ZnxMg1−xO (x = 0.6)/monolayer WS2 interface by ML-r²SCAN with hybrid band edges (remark: a learned potential made the glass; this method failed a lab check) => electron barrier 1.03 eV
amorphous AlTaO3 on GaN by ML-r²SCAN with hybrid band edges (remark: a learned potential made the glass; this method failed a lab check) => electron barrier 1.79 eV
Pr0.8Si0.2O1.6/InAs interface by ML-r²SCAN with hybrid band edges (remark: a learned potential made the glass; this method failed a lab check; 4f levels left out) => electron barrier 3.51 eV
Hf0.8P0.2O1.8Ta0.2/monolayer MoS2 interface by ML-r²SCAN with hybrid band edges (remark: a learned potential made the glass; this method failed a lab check) => electron barrier 2.06 eV
TixGe1−xO2 (x = 0.8)/GaN interface by ML-r²SCAN with hybrid band edges (remark: a learned potential made the glass; this method failed a lab check) => electron barrier 0.91 eV
LaSmO3/GaN interface by ML-r²SCAN with hybrid band edges (remark: a learned potential made the glass; this method failed a lab check; 4f levels left out) => electron barrier 1.49 eV
Sc0.7Si0.3O1.65/monolayer MoTe2 interface by ML-r²SCAN with hybrid band edges (remark: a learned potential made the glass; this method failed a lab check) => electron barrier 2.13 eV
NBO3/monolayer MoTe2 interface by ML-r²SCAN with hybrid band edges (remark: a learned potential made the glass; this method failed a lab check) => electron barrier 1.24 eV
In0.9Y0.1O1.09N0.27/SiGe interface by ML-r²SCAN with hybrid band edges (remark: a learned potential made the glass; this method failed a lab check) => electron barrier -1.05 eV
Sc0.8Ta0.2O1.7/monolayer WS2 interface by ML-r²SCAN with hybrid band edges (remark: a learned potential made the glass; this method failed a lab check) => electron barrier 1.90 eV
Al0.8Sr0.2O1.4/GaN interface by ML-r²SCAN with hybrid band edges (remark: a learned potential made the glass; this method failed a lab check) => electron barrier 2.40 eV
Dy0.9Ti0.1O1.55/4H-SiC interface by ML-r²SCAN with hybrid band edges (remark: a learned potential made the glass; this method failed a lab check; 4f levels left out) => electron barrier 0.01 eV
Si0.6In0.4O1.8/monolayer WS2 interface by ML-r²SCAN with hybrid band edges (remark: a learned potential made the glass; this method failed a lab check) => electron barrier 0.17 eV
ZnHfO3/4H-SiC interface by ML-r²SCAN with hybrid band edges (remark: a learned potential made the glass; this method failed a lab check) => electron barrier -0.15 eV
Si0.7Y0.3O1.85/Si interface by ML-r²SCAN with hybrid band edges (remark: a learned potential made the glass; this method failed a lab check) => electron barrier 2.38 eV
LuGaO3/4H-SiC interface by ML-r²SCAN with hybrid band edges (remark: a learned potential made the glass; this method failed a lab check) => electron barrier -0.33 eV
Hf0.5Si0.5O1.45N0.36/4H-SiC interface by ML-r²SCAN with hybrid band edges (remark: a learned potential made the glass; this method failed a lab check) => electron barrier 1.35 eV
amorphous La2O3 on 3C-SiC by ML-r²SCAN with hybrid band edges (remark: a learned potential made the glass; this method failed a lab check) => electron barrier 2.84 eV
amorphous Zn0.7Sc0.3O1.15 on InAlAs2 by ML-r²SCAN with hybrid band edges (remark: a learned potential made the glass; this method failed a lab check) => electron barrier 0.19 eV
Sn0.5Hf0.5O1.71N0.19/4H-SiC interface by ML-r²SCAN with hybrid band edges (remark: a learned potential made the glass; this method failed a lab check) => electron barrier -0.84 eV
amorphous Al0.8Zr0.2O0.97N0.42 on In2AsP by ML-r²SCAN with hybrid band edges (remark: a learned potential made the glass; this method failed a lab check) => electron barrier 2.64 eV
YO0.91N0.39/InGaAs2 interface by ML-r²SCAN with hybrid band edges (remark: a learned potential made the glass; this method failed a lab check) => electron barrier 1.84 eV
amorphous Zr0.8Dy0.2O1.9 on monolayer WSe2 by ML-r²SCAN with hybrid band edges (remark: a learned potential made the glass; this method failed a lab check; 4f levels left out) => electron barrier 1.47 eV
Nb0.5Zr0.5O1.64N0.41/GaN interface by ML-r²SCAN with hybrid band edges (remark: a learned potential made the glass; this method failed a lab check) => electron barrier 0.37 eV